compound	symmetry	method	plasma frequency [eV]
intermetallic Ti6TaMo2	C2/m	ML-r2SCAN meta-GGA	3.3
intermetallic CaPdZn4	F-43m	ML-r2SCAN meta-GGA	3.1